Learned estimates of DFT results for materials that may not exist (not calculations).

Compound, Symmetry, Theory, Result
Hg2NCl, #51, ML-HSE, estimated bandgap 1.6 eV
Rb2NaZn2Ga3O8, #143, ML-r²SCAN and HSE06, high-frequency dielectric constant 3.0